Surrogate-model predictions

surrogate r²SCAN+rVV10 gives the bct indium(110)/orthorhombic La3TaO7(100) interface (remark: this method failed a lab check: work of separation) a work of interfacial separation of 0.9 J/m2.
surrogate r²SCAN+rVV10 predicts that P63/mmc Tc(10-10) on Fd-3m LaNi2(100) has a work of interfacial separation of 3.5 J/m2.
surrogate r²SCAN+rVV10 predicts that Cmc21 WP2(010) on Pm-3n V3Ge(100) has a work of interfacial separation of 3.2 J/m2.
surrogate r²SCAN+rVV10 predicts that the orthorhombic YGe3(010)/double perovskite tricalcium tungstate (001) interface (remark: this method failed a lab check: work of separation) has a work of interfacial separation of 2.2 J/m2.
surrogate r²SCAN+rVV10 gives the cubic carbon(110)/tetragonal Sr4As2O(001) interface a work of interfacial separation of 1.2 J/m2.
surrogate r²SCAN+rVV10 predicts that Al3Sc(111) bonded to rock salt-structured hafnium nitride (001) (remark: this method has passed no lab check, and failed one on pairs that react) has a work of separation (WoS) of 2.1 J/m2.
surrogate r²SCAN+rVV10 gives the rhombohedral bismuth(0001)/hexagonal titanium(0001) interface a work of interfacial separation of 1.8 J/m2.
surrogate r²SCAN+rVV10 gives the rhombohedral PdCoO2(0001)/rhombohedral MgPSe3(0001) interface (remark: this method failed a lab check: work of separation) a work of interfacial separation of 2.3 J/m2.
surrogate r²SCAN+rVV10 predicts that R-3m Ba3V2O8(01-12) on P4mm BaTiO3(110) has a work of interfacial separation of 1.1 J/m2.
surrogate r²SCAN+rVV10 gives R-3m PtCoO2(01-12) on I4/mmm Sr2ZnN2(110) (remark: this method failed a lab check: work of separation) a work of interfacial separation of 1.5 J/m2.
surrogate r²SCAN+rVV10 gives the rhombohedral KErTe2(10-14)/cubic perovskite rubidium calcium fluoride (110) interface a work of interfacial separation of 0.7 J/m2.
surrogate r²SCAN+rVV10 predicts that the body-centered cubic tungsten(111)/cubic iridium(110) interface has a work of interfacial separation of 6.9 J/m2.
surrogate r²SCAN+rVV10 predicts that tantalum(110) bonded to ζ-Fe2N-structured ditungsten carbide (111) (remark: this method has passed no lab check, and failed one on pairs that react) has a work of separation (WoS) of 4.6 J/m2.
surrogate r²SCAN+rVV10 predicts that Fm-3m Al(110) on Pm-3m ScPt3(111) has a work of interfacial separation of 3.4 J/m2.
surrogate r²SCAN+rVV10 predicts that the face-centered cubic palladium(110)/monoclinic scandium disilicate (110) interface (remark: this method failed a lab check: work of separation) has a work of interfacial separation of 1 J/m2.
surrogate r²SCAN+rVV10 gives the orthorhombic scandium monogermanide (111)/orthorhombic tungsten diphosphide (021) interface a work of interfacial separation of 1.8 J/m2.
surrogate r²SCAN+rVV10 gives strontium(111) bonded to B-type pentoxide-structured tantalum pentoxide (111) (remark: this method failed a lab check: a work of adhesion's change between two substrates) a work of separation (WoS) of 1.6 J/m2.
surrogate r²SCAN+rVV10 predicts that nickel monoaluminide (110) bonded to rock salt-structured potassium bromide (001) (remark: this method failed a lab check: a work of adhesion's change between two substrates) has a work of separation (WoS) of 0.4 J/m2.
surrogate r²SCAN+rVV10 gives the cubic Ba3SnO(100)/orthorhombic Li2PdO2(001) interface (remark: this method failed a lab check: work of separation) a work of interfacial separation of 1.4 J/m2.
surrogate r²SCAN+rVV10 predicts that the cubic YPd3(111)/ζ-Fe2N-type ditungsten carbide (010) interface has a work of interfacial separation of 3.9 J/m2.
surrogate r²SCAN+rVV10 gives Fm-3m KH(100) on Pmc21 InGaN2(100) [wurtzite (11-20)] a work of interfacial separation of 1.4 J/m2.
surrogate r²SCAN+rVV10 gives the full-Heusler Co2MnGe(111)/face-centered cubic aluminum(111) interface a work of interfacial separation of 4.2 J/m2.
surrogate r²SCAN+rVV10 gives the D8m pentatungsten trisilicide (100)/tetragonal diplatinum silicide (101) interface a work of interfacial separation of 3 J/m2.
surrogate r²SCAN+rVV10 predicts that the hexagonal Ta2AlC(0001)/hexagonal Sc5Si3(0001) interface has a work of interfacial separation of 4.2 J/m2.
surrogate r²SCAN+rVV10 gives the cubic barium stannate (100)/tetragonal BST50(110) [perovskite (100)] interface a work of interfacial separation of 2.7 J/m2.
surrogate r²SCAN+rVV10 gives the cubic tantalum carbide (100)/hexagonal niobium diselenide (0001) interface a work of interfacial separation of 1.4 J/m2.
surrogate r²SCAN+rVV10 gives the tetragonal Nb3B2(100)/cubic sodium bromide (100) interface (remark: this method failed a lab check: work of separation) a work of interfacial separation of 0.7 J/m2.
surrogate r²SCAN+rVV10 predicts that the rhombohedral B13C2(0001)/hexagonal carbon(0001) interface has a work of interfacial separation of 0.9 J/m2.
surrogate r²SCAN+rVV10 gives the cubic cobalt monosilicide (100)/cubic ZrRu(100) interface a work of interfacial separation of 4 J/m2.
surrogate r²SCAN+rVV10 gives the hexagonal zirconium(0001)/titanium disilicide (010) (Fddd) interface a work of interfacial separation of 3.5 J/m2.
surrogate r²SCAN+rVV10 gives the hexagonal vanadium phosphide (10-10)/orthorhombic lanthanum yttrium oxide (100) interface (remark: this method failed a lab check: work of separation) a work of interfacial separation of 0.9 J/m2.
surrogate r²SCAN+rVV10 gives the cubic zinc aluminate (110)/orthorhombic calcium stannate (100) interface a work of interfacial separation of 3.2 J/m2.